Wherever a method is named below, the value is a machine-learned estimate of what it would give, not a calculation or measurement. Some random noise has been added.

For a system consisting of a single H interstitial at the Si(100) face beneath a layer of NiGe (MnP type) (remark: an idealized interface), the estimated r²SCAN interface segregation energy (referenced to the dopant inside the semiconductor, negative if the best interface site attracts it) is -0.94 eV.
For the interfacial segregation energy of an interstitial F atom in the interfacial region of PdGe/Ge(100) (remark: an idealized interface), estimated r²SCAN yields about -0.6 eV.
At the estimated r²SCAN+rVV10 level, the relaxed adhesion energy (work per area to split the interface, minimized over which surface keeps the impurity) for Au(111) in contact with B-terminated NbB$_{2}$(0001) (aluminium diboride structure) across an interface containing Ti at 0.92 monolayer coverage (remark: this method has passed no lab check, and failed one on pairs that react) is 4.5 J/m^2.
Using estimated HSE06, we find that the pair binding energy (positive means attraction) for neutral pair from neutral constituents for the Bi–Cu complex (Bi$_{\mathrm{Hf}}$–Cu$_{\mathrm{Hf}}$) in hafnia (Pca2$_{1}$) is 3.59 eV.
[estimated HSE06] The capture energy (drop in energy on adding one neutral interstitial to the neutral cluster) for the dopant-decorated vacancy S4V in diamond-cubic Ge with one W atom in an interstitial position attached is about 2.5 eV.
Within estimated r²SCAN, the interfacial dopant segregation energy for a single F interstitial at an interface site in the Sb (arsenic type)/Ge(110) stack (remark: an idealized interface) comes to -0.8 eV.
Checked the estimated HSE06 pairing energy for neutral defects (positive = bound) for Zn on C's site next to Zr on C's site in C (Fd-3m) and got 2.6 eV.
Result for the complex formed by a substitutional O impurity at the As site and a substitutional vanadium impurity at the Ga site in CuAu-I ordered In0.5Ga0.5As (P-4m2, an ordered alloy), estimated HSE06 level, binding energy for neutral defects (energy released on pairing): 1.3 eV.
At the estimated HSE06 level, the association energy (neutral pair from neutral constituents, positive = bound) for the Br_S-Cl_S complex in cubic ZnS is 0.58 eV.
According to estimated r²SCAN, the solute segregation energy (energy with the dopant at its preferred interface site less that with it in the semiconductor) for the NiGa/SiGe(100) interface with an extra Ru atom between lattice sites (remark: an idealized interface) equals -2.21 eV.
Next is a substitutional Ga atom at the interface between Ni$_{5}$Ga$_{3}$ and Si(100) (remark: an idealized interface), where estimated r²SCAN puts the interfacial segregation energy (energy at the preferred interface site, taking the semiconductor interior as zero) at -0.6 eV.
Estimated HSE06 | interstitial B next to interstitial Na in rutile SnO2 (P42/mnm) | binding energy (positive if they attract) (between neutral defects) | 0.5 eV
For reference, the estimated HSE06 neutral binding energy (referenced to the two isolated neutral defects, positive if pairing is favoured) for MoTe$_{2}$ monolayer containing one Pt atom adsorbed on the sheet and one Ru atom adsorbed on the sheet as nearest neighbours is 1.5 eV.
The relaxed work of separation obtained with estimated r²SCAN+rVV10 for a layer of RuAl(110) on a substrate of Y-terminated YB$_{2}$(11$\bar{2}$1) (aluminium diboride structure) with a sheet density of 3.5e14 N atoms per cm² sandwiched between them (remark: this method has passed no lab check, and failed one on pairs that react) is 2.0 J/m^2.
Note that the estimated HSE06 binding energy of the complex (energy cost of separating the pair) for neutral defects for O on Si's site next to Sc on Si's site in zinc-blende SiGe (F-43m, an ordered alloy) is about 1.97 eV.
